All results below come from a machine-learned surrogate that estimates what the named method would give; none is a calculation or measurement. Some random noise has been added.

Method: estimated r2SCAN; property: interface segregation energy (referenced to the dopant inside the semiconductor, negative if the best interface site attracts it); structure: substitutional Te on the Si site at the interface of Si (100) with an overlayer of Ga (remark: an idealized interface); value: about -2.2 eV.
Our estimated r2SCAN estimate of the work of separation after relaxation for an overlayer of In (101) on NiSi2 (110) (fluorite structure) with 7.8e14 Mn atoms per square centimetre at the buried interface (remark: not checked against measurements) is 1.86 J m⁻².
In estimated r2SCAN, the dopant segregation energy (positive if the dopant prefers the semiconductor interior to every interface site) associated with one Sc atom in an interstitial position at the plane of contact between Li and Si (111) (remark: an idealized interface) is -0.6 eV.
What does estimated HSE06 give for the E_b (> 0 is attractive) for neutral pair from neutral constituents of Cl on O's site next to P on Zn's site in wurtzite ZnO (P63mc)? about -0.9 eV.
Note on the (Se_N + Ta_i) complex in wurtzite gallium mononitride: binding energy Eb for neutral pair from neutral constituents (energy cost of separating the pair) with estimated HSE06 is -0.18 eV.
As for a single S interstitial placed at the Zr0.9Y0.1O1.95-on-Si (100) interface (remark: an idealized interface; a learned potential made the glass), the interface segregation energy (referenced to the dopant inside the semiconductor, negative if the best interface site attracts it) with estimated r2SCAN comes out at -2.7 eV.
Note on Al on the Si sublattice at the interface that Si (110) forms with Mo3Ge (remark: an idealized interface): dopant segregation energy (positive if the dopant prefers the semiconductor interior to every interface site) with estimated r2SCAN is -1.54 eV.
The short answer is that the estimated HSE06 binding energy (neutral defects, > 0 is attractive) for F on O's site next to P on O's site in alpha-quartz GeO2 (P3121) is about 3.0 eV.
Evaluating the interfacial dopant segregation energy for the Hf3Ge2 (U3Si2 type)/Ge (110) interface with an interstitial Sc atom (remark: an idealized interface) with estimated r2SCAN gives about -3.26 eV.
The estimated r²SCAN+rVV10 result for the relaxed adhesion energy (work per area to split the interface, minimized over which surface keeps the impurity) of K (110)/C-terminated W2C (110) (ζ-Fe2N structure) with H impurities at 2.5e14 cm⁻² between film and substrate (remark: this method has passed no lab check, and failed one on pairs that react) is 1.6 J m⁻².
We report the estimated HSE06 binding energy (positive if they attract) (between neutral defects) for Si on Al's site next to Zr on Al's site in α-Al2O3 (R-3c) as about 0.5 eV.
The predicted interfacial segregation energy (energy at the preferred interface site, taking the semiconductor interior as zero) for Li at an interstitial site at the interface that SiGe (100) forms with Al0.9Mg0.1O1.45 (remark: an idealized interface; a learned potential made the glass), using estimated r2SCAN, is -2.6 eV.
The estimated r²SCAN+rVV10 prediction for the relaxed separation work of Ag (111) bonded to VSi2 (11-21) (C40 structure) with 7.6 atoms of H per square nanometre in between (remark: this method has passed no lab check, and failed one on pairs that react) is 1.56 J m⁻².
For Ta (110) on Pd2Si (10-11) (Fe2P structure) with Cl at 1.00 monolayer coverage trapped beneath the film (remark: not checked against measurements), the relaxed separation work (lower of the values for leaving the impurity on the film or on the substrate) at the estimated r2SCAN level of theory is about 0.37 J m⁻².
Density functional theory with estimated HSE06 puts the binding energy (positive means attraction) for neutral pair from neutral constituents for Bi on Si's site next to interstitial H in diamond cubic Si (Fd-3m) at about 0.2 eV.
The estimated HSE06 functional places the interstitial trapping energy (energy before capture minus energy after, neutral charge states throughout) for diamond cubic Si (Fd-3m) containing interstitial W attached to a single NV defect at 3.4 eV.
